ML-r²SCAN+rVV10 gives Na<sub>2</sub>Pb<sub>3</sub>Cl<sub>8</sub> (space group C2/m) an electron effective mass of 0.75 m_e.
ML-r²SCAN with hybrid band edges gives a-B<sub>0.8</sub>Sc<sub>0.2</sub>O<sub>1.5</sub> in contact with InAs (remark: a learned potential made the glass; this method failed a lab check) an electron injection barrier of 4.96 eV.
ML-r²SCAN+rVV10 gives VB<sub>2</sub>(10-11)/SnS(100) (remark: this method failed a lab check) an interfacial work of separation of 0.80 J/m².
ML-r²SCAN with HSE06 band edges predicts that a native Os interstitial in TlOsO<sub>3</sub> (space group P-31c) (at the chemical potential limit most favorable to the defect) (remark: further charges may be stable) has a midgap formation energy of 3.58 eV.